Machine-learning estimates, not calculations

## sphalerite-type CdTe, Br on Te's site next to Mo on Cd's site
estimated HSE06 results
remark: shallow levels aren't counted
energy of the +2/+1 transition below the conduction band bottom: 1.18 eV

## 2H-tungsten disulphide, iodine at the sulfur position next to vanadium at an interstitial site
surrogate HSE06 hybrid DFT results
association energy (energy cost of separating the pair) for (I_{S}–vanadium_{i})^{0} formed from I_{S}^{+} + vanadium_{i}^{-}: 0.59 eV

## monoclinic ZrO2, Zn_Zr-V_O pair
ML-estimated HSE06 results
pair binding energy at total charge 0: 1.79 eV

## hexagonal La2O3, extra K atom between lattice sites as a nearest neighbour of Sr on the La sublattice
ML-predicted HSE06 results
binding energy (positive if they attract) (Sr_La(-1) + K_i(+1) → Sr_La–K_i(0)): 0.33 eV

## β-Si3N4, Fe_Si substitutional defect paired with one Cr atom in an interstitial position at nearest-neighbour distance
estimated HSE06 results
remark: shallow levels aren't counted
CBM-referenced depth of ε(+1/0): 3.94 eV

## zinc-blende InP, phosphorus vacancy paired with a potassium interstitial
ML-estimated HSE06 results
remark: shallow levels aren't counted
thermodynamic +2/0 level above the valence band: 0.79 eV

## 4H-SiC [P63mc], Sr in place of one C atom beside Sb on the Si site
estimated HSE06 results
binding energy of the -1 complex: 1.31 eV

## monoclinic Ga2O3, substitutional S on the O site with As occupying one O site as its nearest neighbour
ML-HSE06 results
remark: shallow levels aren't counted
thermodynamic 0/-1 level above the valence band: 2.86 eV

## MoS2 [P63/mmc], Ru migration by the interstitial mechanism, bulk 2H, charge +1
surrogate r2SCAN results
migration enthalpy: 1.27 eV

## HfO2 [Pca21], Ta occupying one Hf site directly beside one Lu atom in place of a host Hf atom
ML-estimated HSE06 results
binding energy when E_F lies at the conduction band's bottom: -0.5 eV

## Hf0.5Zr0.5O2 in hafnia's polar orthorhombic form, with Hf and Zr in alternate (001) planes, single Li atom replacing Zr as a nearest neighbour of the W_Hf substitutional defect
surrogate HSE06 results
remark: shallow levels aren't counted
+1/-1 thermodynamic level below the CBM: 4.29 eV

## rhombohedral LaAlO3, complex of scandium substituting for lanthanum and substitutional tungsten on the aluminum sublattice
surrogate HSE06 results
energy released by the reaction Sc_La(0) + W_Al(+3) → Sc_La–W_Al(+3): 0.3 eV